Estimates for ideal, clean interfaces

* Li2Te (111) (Fm-3m) on top of KNdTe2 (10-11) (R-3m): ML-estimated r2SCAN+rVV10 work per unit area to separate the interface into two free surfaces 0.3 J/m2
* YSi2 (11-20) (P6/mmm) on top of PtSb (10-11) (P63/mmc): ML-estimated r2SCAN+rVV10 work per unit area to separate the interface into two free surfaces 2.3 J/m2
* P-6m2 WC(10-10) on P42/mnm CoGa3(100): ML-estimated r2SCAN+rVV10 work per unit area to separate the interface into two free surfaces 3 J/m2
* P-4m2 Ga2AsP(100) [zincblende (110)] on Pnma LaScO3(100): ML-estimated r2SCAN+rVV10 work per unit area to separate the interface into two free surfaces 1.4 J/m2
* Y (0001)/YTaO4 (010) stack: ML-estimated r2SCAN+rVV10 (remark: this method failed a lab check: a work of adhesion's change between two substrates) reversible work per unit area to separate the interface into two free surfaces 1.6 J/m2
* Pd2B (010) (Pnnm) on top of Ca (110) (Fm-3m): ML-estimated r2SCAN+rVV10 work per unit area to separate the interface into two free surfaces 2.9 J/m2
* Li (100) (Im-3m) on top of Ba3SiO5 (001) (I4/mcm): ML-estimated r2SCAN+rVV10 (remark: this method failed a lab check: work of separation) work per unit area to separate the interface into two free surfaces 0.9 J/m2
* Ti2N (111) (P42/mnm) on top of GaAs (100) (F-43m): ML-estimated r2SCAN+rVV10 (remark: this method failed a lab check: work of separation) work per unit area to separate the interface into two free surfaces 2.9 J/m2
* Hf (0001)/BiOCl (001) stack: ML-estimated r2SCAN+rVV10 (remark: this method failed a lab check: a work of adhesion's change between two substrates) reversible work per unit area to separate the interface into two free surfaces 1.8 J/m2
* Al3Sc (111)/LiYF4 (101) stack: ML-estimated r2SCAN+rVV10 (remark: this method failed a lab check: a work of adhesion's change between two substrates) reversible work per unit area to separate the interface into two free surfaces 0.5 J/m2
* Fm-3m Ir(110) on Cmcm LaRh(001): ML-estimated r2SCAN+rVV10 work per unit area to separate the interface into two free surfaces 4 J/m2
* Na (100) (Im-3m) on top of Zr5Ge3 (10-10) (P63/mcm): ML-estimated r2SCAN+rVV10 work per unit area to separate the interface into two free surfaces 1.1 J/m2
* TiAl (110) (P4/mmm) on top of MoO2 (100) (P42/mnm): ML-estimated r2SCAN+rVV10 work per unit area to separate the interface into two free surfaces 2.8 J/m2
* Nb (110)/rutile-type SiO2 (110) stack: ML-estimated r2SCAN+rVV10 (remark: this method failed a lab check: a work of adhesion's change between two substrates) reversible work per unit area to separate the interface into two free surfaces 1.8 J/m2
* MgAu (100) (Pm-3m) on top of TbVO4 (110) (I41/amd): ML-estimated r2SCAN+rVV10 (remark: this method failed a lab check: work of separation) work per unit area to separate the interface into two free surfaces 1.4 J/m2
* Fd-3m Co3O4(100) on I41/amd BaCu2O2(001): ML-estimated r2SCAN+rVV10 work per unit area to separate the interface into two free surfaces 2.9 J/m2
* P-1 Nb2Se9(001) on I4/mmm K2HgO2(001): ML-estimated r2SCAN+rVV10 work per unit area to separate the interface into two free surfaces 0.2 J/m2
* YPd3 (110) (Pm-3m) on top of Cr3C2 (001) (Pnma): ML-estimated r2SCAN+rVV10 work per unit area to separate the interface into two free surfaces 3.6 J/m2
* AgYTe2 (101) (P-421m) on top of Sb2Te3 (0001) (R-3m): ML-estimated r2SCAN+rVV10 work per unit area to separate the interface into two free surfaces 0.3 J/m2
* FeNi3 (100) (Pm-3m) on top of Rb2CaH4 (001) (I4/mmm): ML-estimated r2SCAN+rVV10 (remark: this method failed a lab check: work of separation) work per unit area to separate the interface into two free surfaces 0.7 J/m2
* MoSi2 (001) (I4/mmm) on top of Pd4Se (001) (P-421c): ML-estimated r2SCAN+rVV10 work per unit area to separate the interface into two free surfaces 4.5 J/m2
* Mo2N (001) (I41/amd) on top of NbIr3 (110) (Pm-3m): ML-estimated r2SCAN+rVV10 work per unit area to separate the interface into two free surfaces 4.2 J/m2
* HfSi2 (010) (Cmcm) on top of Nb3Al2C (100) (P4132): ML-estimated r2SCAN+rVV10 work per unit area to separate the interface into two free surfaces 3.9 J/m2
* ZrSi (010) (Cmcm) on top of LaNi2 (111) (Fd-3m): ML-estimated r2SCAN+rVV10 work per unit area to separate the interface into two free surfaces 2.4 J/m2
* Ba2ZnSb2 (011) (Ibam) on top of BN (110) (F-43m): ML-estimated r2SCAN+rVV10 work per unit area to separate the interface into two free surfaces 0.6 J/m2
* YPt3 (100) (Pm-3m) on top of Ru5Si3 (010) (Pbam): ML-estimated r2SCAN+rVV10 work per unit area to separate the interface into two free surfaces 4.2 J/m2
* Au (111) (Fm-3m) on top of Nb3Sn (110) (Pm-3n): ML-estimated r2SCAN+rVV10 work per unit area to separate the interface into two free surfaces 4.1 J/m2
* Pm-3m NbRh3(110) on R-3m CuAlO2(01-12): ML-estimated r2SCAN+rVV10 (remark: this method failed a lab check: work of separation) work per unit area to separate the interface into two free surfaces 1.6 J/m2
* Sb (0001)/rutile-type GeO2 (101) stack: ML-estimated r2SCAN+rVV10 (remark: this method failed a lab check: a work of adhesion's change between two substrates) reversible work per unit area to separate the interface into two free surfaces 0.4 J/m2
* BeO (11-20) (P63mc) on top of AgI (110) (F-43m): ML-estimated r2SCAN+rVV10 work per unit area to separate the interface into two free surfaces 0.2 J/m2
* YI3 (0001) (R-3) on top of ZnS (100) (F-43m): ML-estimated r2SCAN+rVV10 work per unit area to separate the interface into two free surfaces 0.3 J/m2
* Th (100) (Fm-3m) on top of BiVO4 (010) (Pbcn): ML-estimated r2SCAN+rVV10 (remark: this method failed a lab check: work of separation) work per unit area to separate the interface into two free surfaces 2.9 J/m2